crystal & method & remark & work of separation [J/m²] \\
\hline
Mo₂C(101) [Pbcn]/Ge(111) [Fd3̄m] interface & ML-r²SCAN+rVV10 & this method failed a lab check & 3.07 \\
Al(100) [Fm3̄m]/SrO₂(001) [I4/mmm] interface & ML-r²SCAN+rVV10 & this method failed a lab check & 6.58 \\
Pd₄Se(100) [P4̄2₁c]/AlInP₂(112) [P4̄m2] [zincblende (110)] interface & ML-r²SCAN+rVV10 & this method failed a lab check & 2.75 \\
I4/mmm OsAl2(001) on I4/mmm Sm2O2Te(101) & ML-r²SCAN+rVV10 & this method failed a lab check & 1.29 \\
GdScO₃(110) [Pnma]/YCu₅(101̄0) [P6/mmm] interface & ML-r²SCAN+rVV10 & this method failed a lab check & 2.21 \\
P4/mmm CoPt(101) on Pnma GdGaO3(110) & ML-r²SCAN+rVV10 & this method failed a lab check & 1.66 \\
Bi₂Ti₄O₁₁(201) [C2/c]/MoS₂(0001) [P6₃/mmc] interface & ML-r²SCAN+rVV10 & this method failed a lab check & 0.29 \\
Fm-3m K2Te(111) on Fm-3m MgO(100) & ML-r²SCAN+rVV10 & this method failed a lab check & 0.24 \\